ML-r2SCAN predicts that orthorhombic Ce₄PdO₉ [Fmmm, orthorhombic] has a mean lattice thermal conductivity with one isotope of each element at 300 K by the Boltzmann equation in r2SCAN of 6.6 W/(m K). ML-r2SCAN gives CuGa3O6 [Pna21] (at 300 K) an isotopically pure lattice thermal conductivity of 4.8 W/(m K).